Machine-learning estimates, not calculations

surrogate r2SCAN+rVV10 gives a MnIr(110)/Sm2O2Te(103) junction (remark: this method failed a lab check: work of separation) an interface separation energy of 1.79 J m-2.
surrogate r2SCAN+rVV10 predicts that a Nb3Al2C(110)/SiO2(100) (P41212) junction (remark: this method failed a lab check: work of separation) has an interface separation energy of 2.75 J m-2.
surrogate r2SCAN+rVV10 predicts that a BaNiO3(11-20)/rhombohedral Ga2O3(10-11) junction has an interface separation energy of 0.99 J m-2.
surrogate r2SCAN+rVV10 predicts that a Zr5Te6(10-10)/CaIn2P2(0001) junction (remark: this method failed a lab check: work of separation) has an interface separation energy of 1.35 J m-2.
surrogate r2SCAN+rVV10 predicts that Nb(110) on C(0001) (graphite structure) (remark: this method failed its lab check) has a work of interfacial separation per unit area of 1 J m-2.
surrogate r2SCAN+rVV10 predicts that a ScSi(010)/Na(110) junction has an interface separation energy of 0.79 J m-2.
surrogate r2SCAN+rVV10 predicts that a Ti2AlN(0001)/SnSe(111) (Cmcm) junction (remark: this method failed a lab check: work of separation) has an interface separation energy of 3.4 J m-2.
surrogate r2SCAN+rVV10 predicts that a TiN(100)/NdSF(001) junction (remark: this method failed a lab check: work of separation) has an interface separation energy of 0.83 J m-2.
surrogate r2SCAN+rVV10 predicts that a Ta5N6(0001)/SrGa4(112) junction has an interface separation energy of 2.14 J m-2.
surrogate r2SCAN+rVV10 predicts that a Cr3C2(001)/ZnAl2O4(100) junction (remark: this method failed a lab check: work of separation) has an interface separation energy of 2.95 J m-2.
surrogate r2SCAN+rVV10 predicts that a W5Si3(110)/BaBr2(101) junction (remark: this method failed a lab check: work of separation) has an interface separation energy of 0.77 J m-2.
surrogate r2SCAN+rVV10 gives a TiB2(10-11)/WN(10-10) junction an interface separation energy of 2.86 J m-2.